Surrogate-model predictions

At the estimated r2SCAN+rVV10 level, wurtzite CuI(0001)B with a MgCu2(111) overlayer (remark: this method failed a lab check: work of separation) shows a work of separation of 0.89 J/m².